Estimates, from a fitted model

Among its properties, Ca0.92Ni4Sn3.1P8.9 (No. 204) has an ML-estimated Debye temperature of 380 K.
Among its properties, HfSe1.19Te0.81 has an ML-estimated Debye temperature of 170 K.
Among its properties, Pt2NiTe2 (No. 11) has an ML-estimated Debye temperature of 240 K.
Among its properties, AuSrGe3 has an ML-estimated Debye temperature of 260 K.
Among its properties, SnYbGe has an ML-estimated Debye temperature of 320 K.
Among its properties, GdCo3.58Ni1.42 (No. 191) has an ML-estimated Debye temperature of 320 K.
Among its properties, Pr0.5Ce1.5SO2 has an ML-estimated Debye temperature of 240 K.
Among its properties, TmIr2Si has an ML-estimated Debye temperature of 330 K.
Among its properties, TaSiPd has an ML-estimated Debye temperature of 290 K.
Among its properties, BeCl has an ML-estimated Debye temperature of 300 K.
Among its properties, Co0.05Ru0.95 has an ML-estimated Debye temperature of 540 K.